Formula & Symmetry & Method & Hole polaron mass [m_e] \\
\hline
Cs3K2Lu5Se10 & R-3m & ML-r2SCAN+rVV10 and r2SCAN & 1.19 \\